{"formula": "LaNi3Pd2", "sg": "P6/mmm", "xc": "ML-r²SCAN", "predicted Eg [eV]": 0.0}
{"formula": "Mn3Co2N4", "sg": "C2/m", "xc": "ML-r²SCAN", "predicted Eg [eV]": 0.0}
{"formula": "Co3Pt6Pd2I5", "sg": "Pmmm", "xc": "ML-r²SCAN", "predicted Eg [eV]": 0.0}
{"formula": "Li2CeH6", "sg": "P-31m", "xc": "ML-r²SCAN+rVV10", "predicted Eg [eV]": 1.1}
{"formula": "Sr2Mg4Ge3Te8S2", "sg": "I222", "xc": "ML-r²SCAN", "predicted Eg [eV]": 1.2}
{"formula": "CaNbPt2", "sg": "P4/mmm", "xc": "ML-r²SCAN", "predicted Eg [eV]": 0.0}
{"formula": "La2Mg3Zn", "sg": "R-3m", "xc": "ML-r²SCAN-L", "predicted Eg [eV]": 0.0}
{"formula": "Y3Tm3MgAl8Ag7", "sg": "P4/mmm", "xc": "ML-r²SCAN", "remark": "4f levels left out", "predicted Eg [eV]": 0.0}
{"formula": "U3Ta5Mn2Te20", "sg": "I41/amd", "xc": "ML-r²SCAN+U", "predicted Eg [eV]": 0.0}
{"formula": "CuNiAl4O8", "sg": "Cmc2_1", "xc": "ML-r²SCAN+U", "predicted Eg [eV]": 1.4}
{"formula": "WMoRuS6", "sg": "P6_3/m", "xc": "ML-r²SCAN+rVV10", "predicted Eg [eV]": 0.8}
{"formula": "Ni6ZnFe2Sn3S12", "sg": "I-4", "xc": "ML-r²SCAN", "predicted Eg [eV]": 0.0}